These calculated values have been blurred a little, so none is exact

monoclinic HfO2, Sc on Hf's site next to W on Hf's site
functional: approximate HSE06
pair binding energy for a Fermi level at mid-gap: 0.14 eV